Approximate values: calculated results with some random noise added.

For reference, the approximate HSE06 binding energy (positive if they attract) (Fermi level at mid-gap) for the hafnium-vacancy pair (Hf_In–Vac_O) in InGaZnO4 (IGZO) (P2/m, no. 10, ordered alloy) is about -0.56 eV.
What does approximate HSE06 give for the binding energy (positive if they attract) (Fermi level at mid-gap) of S on Si's site next to Te on Si's site in diamond cubic Si (Fd-3m)? about 1.99 eV.
Approximate HSE06 puts the binding energy (positive if they attract) (Al_C(-1) + C_i(0) → Al_C–C_i(-1)) for Al on C's site next to interstitial C in C (Fd-3m) at about 1.20 eV.
Our approximate r2SCAN estimate of the binding energy (positive if they attract) (S_C(+1) + C_i(0) → S_C–C_i(+1)) for S on C's site next to interstitial C in C (Fd-3m) is 3.1 eV.
For the aluminum-fluorine pair (Al_Zr–F_O) in monoclinic zirconium dioxide (P2_1/c, no. 14), approximate PBE0 gives the binding energy (positive if they attract) (Al_Zr(0) + F_O(+1) → Al_Zr–F_O(+1)) as 0.2 eV.
Checked the approximate r2SCAN binding energy (positive if they attract) (Se_P(+1) + v_P(-1) → Se_P–v_P(0)) for Se on P's site next to a vacancy of P in zinc-blende InP (F-43m) (remark: the host may rearrange around Se_P–v_P(0)) and got about 0.5 eV.
We report the approximate PBE0 binding energy (positive if they attract) (Sn_Hf(0) + O_i(+2) → Sn_Hf–O_i(+2)) for Sn on Hf's site next to interstitial O in monoclinic HfO2 (P21/c) as 0.14 eV.
The predicted binding energy (positive if they attract) (B_C(0) + P_C(+1) → B_C–P_C(+1)) for the boron-phosphorus pair (B_C–P_C) in 4H-silicon carbide (P6_3mc, no. 186), using approximate r2SCAN, is about 0.09 eV.
Property: binding energy (positive if they attract) (Mg_Zn(0) + W_In(+2) → Mg_Zn–W_In(+2)); system: the magnesium-tungsten pair (Mg_Zn–W_In) in InGaZnO4 (IGZO) (P2/m, no. 10, ordered alloy); approximate PBE0 value: about 0.0 eV.
For the aluminum-fluorine pair (Al_Zr–F_O) in ordered Hf0.5Zr0.5O2 (Pc, no. 7, ordered alloy) (remark: the host may rearrange around Al_Zr(+1)), we find the approximate HSE06 binding energy (positive if they attract) (Fermi level at the host's own trapped hole's level) to be 0.16 eV.
Entry for the calcium-silicon pair (Ca_Al–Si_Al) in w-aluminum nitride: approximate HSE06 binding energy (positive if they attract) (Ca_Al(-1) + Si_Al(+1) → Ca_Al–Si_Al(0)) = 0.8 eV.
In this work, the binding energy (positive if they attract) (Fermi level at the conduction band's bottom) for the boron-phosphorus pair (B_C–P_Si) in 4H-silicon carbide at the approximate HSE06 level is 1.3 eV.
The value we adopt for the approximate HSE06 binding energy (positive if they attract) (Fermi level at the conduction band's bottom) of the fluorine-vacancy pair (F_O–Vac_Ge) in argutite (germania) (remark: F_O–v_Ge can rearrange into a lower defect; v_Ge(-4) may not be converged; v_Ge can rearrange into a lower defect) is 2.63 eV.
Using approximate r2SCAN, we find that the binding energy (positive if they attract) (Zr_Sc(+1) + v_Sc(0) → Zr_Sc–v_Sc(+1)) for the zirconium-vacancy pair (Zr_Sc–Vac_Sc) in cubic scandia (remark: the host may rearrange around Zr_Sc–v_Sc(+1)) is about 0.84 eV.
Turning to the carbon-lanthanum pair (C_O–La_Hf) in m-hafnia, the approximate PBE0 binding energy (positive if they attract) (C_O(0) + La_Hf(-1) → C_O–La_Hf(-1)) amounts to 1.3 eV.
For the binding energy (positive if they attract) (Mg_Zr(-1) + Mg_Zr(0) → Mg_Zr–Mg_Zr(-1)) for Mg on Zr's site next to Mg on Zr's site in monoclinic ZrO2 (P21/c) (remark: the host may rearrange around Mg_Zr–Mg_Zr(-1)), the approximate r2SCAN value is 1.0 eV.
Approximate HSE06 predicts the binding energy (positive if they attract) (F_O(+1) + Sr_Zr(0) + h⁺ → F_O–Sr_Zr(+2)) for the fluorine-strontium pair (F_O–Sr_Zr) in monoclinic zirconium dioxide (remark: the host may rearrange around F_O–Sr_Zr(+2); the host may rearrange around Sr_Zr(0)) to be 0.6 eV.
With the approximate PBE0 functional, the binding energy (positive if they attract) (Al_Si(0) + C_N(0) → Al_Si–C_N(0)) for the aluminum-carbon pair (Al_Si–C_N) in Si2N2O (disilicon dinitride oxide) (Cmc2_1, no. 36) works out to about 0.0 eV.
